Q: What does ML-r²SCAN give for V₄CaNS₂ (P3̄m1)?
A: The electronic DOS at the Fermi energy is 0.537 per eV per atom.

Task: estimate the ML-r²SCAN result for Ti₃HfGe (P2₁/m).
Answer: electronic DOS at the Fermi energy 0.73 per eV per atom